Machine-learning estimates, not calculations

ML-estimated HSE run on quartz (SiO2) (No. 154), Zn_Si–H_i complex (remark: shallow levels aren't counted) finished: (1-/0) CTL above the VBM = 1.54 eV
ML-HSE run on Si2N2O (No. 36), Ca_Si–Se_O complex (remark: shallow levels aren't counted) finished: (2-/1-) CTL above the VBM = 3.47 eV
estimated HSE run on theta-Al2O3, S_O–Va_Al complex (remark: shallow levels aren't counted) finished: (1+/2+) CTL below the CBM = 4.81 eV
surrogate HSE run on m-HfO2, Be_Hf–F_i complex finished: binding energy of the complex (Be_Hf[2-] + F_i[1-] -> (Be_Hf–F_i)[3-], positive = bound) = 0.06 eV
ML-estimated HSE run on c-BN, Ba_B–Be_B complex (remark: shallow levels aren't counted) finished: (1-/0) CTL above the VBM = 2.09 eV
estimated r²SCAN run on ZnO, migration of the indium interstitial, q = +3 finished: migration barrier = 1.1 eV
ML-HSE run on GaN, Sc_Ga–Co_i complex finished: binding energy of the complex (neutral defects, positive = bound) = 0.27 eV
estimated HSE run on InGaZnO4 (No. 10), Ag_Ga–Sn_Ga complex, chemically ordered alloy finished: binding energy of the complex (neutral defects, positive = bound) = 2.59 eV
surrogate r²SCAN run on La2O3 (P-3m1), Y migration by the interstitial mechanism, hexagonal, charge +3 finished: migration barrier = 1.67 eV
ML-estimated HSE run on ZnSe, Be_Zn–Ge_Zn complex finished: binding energy of the complex (Be_Zn[0] + Ge_Zn[0] -> (Be_Zn–Ge_Zn)[0], positive = bound) = 0.19 eV
estimated r²SCAN run on 3C-SiC (No. 216), migration of the phosphorus interstitial, q = -1 finished: migration barrier = 1.61 eV
ML-HSE run on BeO (P63mc), Ta migration by the vacancy mechanism, wurtzite, on Be's site, paired with a vacancy of Be, charge +1 finished: migration barrier = 2.73 eV
ML-HSE run on AlN, Sb_Al–Y_Al complex finished: binding energy of the complex (EF at the CBM, positive = bound) = 0.55 eV
surrogate HSE run on 2H-WSe2, Ti_W–Va_W complex finished: binding energy of the complex (Ti_W[0] + Va_W[0] -> (Ti_W–Va_W)[0], positive = bound) = 0.89 eV
ML-r²SCAN run on orthorhombic YF3 (No. 62), migration of the arsenic interstitial, q = +3 finished: migration barrier = 1.74 eV
ML-estimated r²SCAN run on ZrO2 (P42/nmc), S migration by the interstitial mechanism, tetragonal, charge 0 finished: migration barrier = 0.89 eV